README: all listed values are machine-learned estimates of what the stated method would give and should not be cited as calculations or measurements. Some random noise has been added.

Note on an interface holding F at 0.38 monolayer coverage between Ga(010) and Sr-ended SrVO3(001) (cubic perovskite structure) (remark: not checked against measurements): relaxed work of separation (cost per unit area of detaching the film, with the impurity on the more favourable face) with estimated r2SCAN is 0.6 J/m².
For the In(101)-on-C-ended W2C(110) (ζ-Fe2N structure) interface carrying Cl at an areal density of 5.0 nm^-2 (remark: this method has passed no lab check, and failed one on pairs that react), the separation energy per unit area (after relaxation, impurity kept on the side that minimizes the energy) expected from estimated r2SCAN+rVV10 is 0.53 J/m2.
The estimated r2SCAN data give the relaxed film-substrate work of separation for a layer of Mo(110) on a substrate of Sr-ended SrHfO3(010) (orthorhombic perovskite structure) with 12.0 S atoms per square nanometre sandwiched between them (remark: not checked against measurements) as about 0.3 J/m².
In the case of the Sb(0001)/NaCl(001) (rock salt structure) interface after the addition of Ti at a dose of 4.8e14 cm^-2 (remark: not checked against measurements), the relaxed work of separation (impurity left on the energetically preferred surface) from estimated r2SCAN is 0.2 J/m2.
The defect binding energy (pair and separate parts all uncharged, positive means bound) for a defect pair in SiGe, ordered as zinc blende (the real alloy is random) with an interstitial Na atom next to Au substituting for Si, according to estimated HSE06, is 1.50 eV.
System: an overlayer of Rh(111) on O-ended delafossite-type PtCoO2(0001) with an amount of N equivalent to 0.71 ML at the buried interface (remark: not checked against measurements); functional: estimated r2SCAN; relaxed work of separation (impurity left on the energetically preferred surface): 0.3 J/m².
Here the relaxed work of separation for TiN(001) bonded to Ti-ended 312 MAX-type Ti3SiC2(0001) with 6.2 atoms of P per square nanometre in between (remark: this method has passed no lab check, and failed one on pairs that react) is given by estimated r2SCAN+rVV10 as 1.25 J/m².
Turning to the 1NN complex of the Cl-on-Ge substitution with one Nb atom in place of a host Ge atom in Ge, the estimated HSE06 defect binding energy (pair and separate parts all uncharged, positive means bound) amounts to 1.8 eV.
Next is an interface between Li and Ge(001) containing Be at a site normally held by Ge (remark: an idealized interface), where estimated r2SCAN puts the solute segregation energy (energy with the dopant at its preferred interface site less that with it in the semiconductor) at -1.8 eV.
Evaluating the relaxed work of separation for the Nb(110)/baddeleyite-type HfO2(-111) interface after the addition of N at a coverage of 1/3 ML (remark: this method failed a lab check: a work of adhesion's change between two substrates) with estimated r2SCAN+rVV10 gives 1.75 J/m².
